# Surrogate-model predictions for known or invented materials (not simulated directly)

Within an ML model of a learned potential, amorphous germanium-silicon-tellurium-sulfur (52 at.% Ge, 17 at.% Si, 25 at.% Te and 6 at.% S) is found to have a density of 4.6 g/cm³.
Within an ML model of a learned potential, a-Si24.6Ta4.7Y4O66.8 is found to have a density of 3.2 g/cm³.
Within an ML model of a learned potential, amorphous Al37Si27Y18Ta18 oxide is found to have a density of 4.2 g/cm³.
amorphous arsenic-antimony-selenium-sulfur (41 at.% As, 13 at.% Sb, 13 at.% Se and 33 at.% S) was studied in an ML model of a learned potential, where its density equals 3.9 g/cm³.
Within an ML model of a learned potential, amorphous germanium-silicon-antimony-sulfur (7 at.% Ge, 13 at.% Si, 29 at.% Sb and 51 at.% S) is found to have a density of 3.4 g/cm³.
Within an ML model of a learned potential, amorphous Sb48Sr37Al15 oxide is found to have a density of 4.3 g/cm³.
amorphous silicon-arsenic-antimony-tellurium-sulfur (16 at.% Si, 30 at.% As, 30 at.% Sb, 11 at.% Te and 13 at.% S) was studied in an ML model of a learned potential, where its density equals 4.7 g/cm³.
Within an ML model of a learned potential, a-Si20.4Al18Ti1.6O37.8N22.2 is found to have a density of 2.8 g/cm³.
amorphous Sb47La40Al13 oxynitride with 20% N was studied in an ML model of a learned potential, where its density equals 5.4 g/cm³.
amorphous As91Y9 oxide was studied in an ML model of a learned potential, where its density equals 3.7 g/cm³.
amorphous antimony-tellurium-sulfur (25 at.% Sb, 20 at.% Te and 55 at.% S) was studied in an ML model of a learned potential, where its density equals 4.3 g/cm³.
Within an ML model of a learned potential, a-Si20.5Y8.6La6.8O64.1 is found to have a density of 3.9 g/cm³.